Li4US5 (space group I4/m, No. 87), V_Li by ML-DD-RSH-CAM (remark: further charges may be stable) → (0/+) defect level above the top of the valence band 0.45 eV
Ga<sub>2</sub>Si<sub>3</sub>Ag<sub>3</sub>P<sub>9</sub> (space group Cmc2<sub>1</sub>, #36), P monovacancy by ML-DD-RSH-CAM (remark: further charges may be stable) → (0/+) defect level above the top of the valence band 0.29 eV
CdGeAs (space group C2, #5), As monovacancy by ML-r²SCAN+rVV10 with HSE06 band edges (remark: further charges may be stable) → (0/+) defect level above the top of the valence band 0.36 eV
Rb<sub>2</sub>Ag<sub>4</sub>S<sub>3</sub> (space group C2/m, #12), substitutional F impurity at the S site by ML-r²SCAN with HSE06 band edges (remark: further charges may be stable) → (0/+) defect level above the top of the valence band 0.83 eV
BaCuSeF (space group P4/nmm, #129), substitutional Cr impurity at the Cu site by ML-r²SCAN with HSE06 band edges (remark: further charges may be stable) → (0/+) defect level above the top of the valence band 0.87 eV
ordered In<sub>0.5</sub>Al<sub>0.5</sub>N (space group Pmc2<sub>1</sub>, #26), substitutional As impurity at the Al site by ML-r²SCAN with HSE06 band edges (remark: further charges may be stable) → (0/+) defect level above the top of the valence band 2.01 eV
Cs5ScMo4O16 (space group C2/c), O vacancy by ML-hybrid DFT (HSE06) (remark: further charges may be stable) → (0/+) defect level above the top of the valence band 4.25 eV
Na4GeO4 (space group P-1), Cl on O's site by ML-r²SCAN with HSE06 band edges (remark: further charges may be stable) → (0/+) defect level above the top of the valence band 3.73 eV
SrZn<sub>2</sub>O<sub>3</sub> (space group Immm, #71), substitutional Sm impurity at the Zn site by ML-r²SCAN with HSE06 band edges (remark: further charges may be stable; 4f levels left out) → (0/+) defect level above the top of the valence band 2.97 eV
BeSnAs<sub>2</sub> (space group I-42d, #122), Sn-on-Be antisite by ML-DD-RSH-CAM (remark: further charges may be stable) → (0/+) defect level above the top of the valence band 1.35 eV
cadmium selenite (space group P2<sub>1</sub>/c, #14), O-on-Cd antisite by ML-hybrid DFT (HSE06) (remark: further charges may be stable) → (0/+) defect level above the top of the valence band 0.94 eV
CsLiLa2Se4 (space group Cmcm), Se vacancy by ML-hybrid DFT (HSE06) (remark: further charges may be stable) → (0/+) defect level above the top of the valence band 2.51 eV
titanium cobalt antimonide (space group F-43m, #216), substitutional Te impurity at the Sb site by ML-r²SCAN with HSE06 band edges (remark: further charges may be stable) → (0/+) defect level above the top of the valence band 1.43 eV
kesterite Ag<sub>2</sub>ZnSiSe<sub>4</sub>, substitutional Cl impurity at the Se site by ML-DD-RSH-CAM (remark: further charges may be stable) → (0/+) defect level above the top of the valence band 2.31 eV
C<sub>6</sub>H<sub>4</sub>ClN<sub>3</sub>O<sub>4</sub> (space group P2<sub>1</sub>, #4), Cl-on-N antisite by ML-hybrid DFT (HSE06) (remark: further charges may be stable) → (0/+) defect level above the top of the valence band 0.75 eV
ZnZrNb<sub>2</sub>O<sub>8</sub> (space group P2, #3), substitutional Al impurity at the Zn site by ML-r²SCAN with HSE06 band edges (remark: further charges may be stable) → (0/+) defect level above the top of the valence band 4.13 eV
Ag<sub>2</sub>ZnIn<sub>2</sub>S<sub>5</sub> (space group Cm, #8), substitutional Ce impurity at the In site by ML-hybrid DFT (HSE06) (remark: further charges may be stable) → (0/+) defect level above the top of the valence band 0.26 eV
indium antimonate (space group P2<sub>1</sub>/c, #14), substitutional Se impurity at the Sb site by ML-DD-RSH-CAM (remark: further charges may be stable) → (0/+) defect level above the top of the valence band 3.07 eV
RbBiPo<sub>2</sub> (space group R-3m, #166), Po-on-Bi antisite by ML-hybrid DFT (HSE06) (remark: further charges may be stable) → (0/+) defect level above the top of the valence band 0.70 eV
CaZrGeO<sub>5</sub> (space group P-1, #2), substitutional La impurity at the Ca site by ML-hybrid DFT (HSE06) (remark: further charges may be stable) → (0/+) defect level above the top of the valence band 5.07 eV
SrHf(PO<sub>4</sub>)<sub>2</sub> (space group P-1, #2), substitutional La impurity at the Sr site by ML-hybrid DFT (HSE06) (remark: further charges may be stable) → (0/+) defect level above the top of the valence band 5.73 eV
ordered Na<sub>0.5</sub>Li<sub>0.5</sub>YS<sub>2</sub> (space group Imma, #74), S-on-Na antisite by ML-r²SCAN with HSE06 band edges (remark: further charges may be stable) → (0/+) defect level above the top of the valence band 1.31 eV
Cd<sub>17</sub>HgTe<sub>5</sub>Se<sub>13</sub> (space group I-4m2, #119), Te-on-Cd antisite by ML-hybrid DFT (HSE06) (remark: further charges may be stable) → (0/+) defect level above the top of the valence band 0.47 eV
Sr<sub>4</sub>AlNbO<sub>8</sub> (space group P2<sub>1</sub>/c, #14), substitutional Tb impurity at the Sr site by ML-hybrid DFT (HSE06) (remark: further charges may be stable; 4f levels left out) → (0/+) defect level above the top of the valence band 4.03 eV